Machine-learning estimates for materials that may not exist (not calculations).

TaNbFe$_2$Te$_8$ in P4mm by ML-r²SCAN+rVV10 → formation energy with spin-orbit coupling -0.24 eV/atom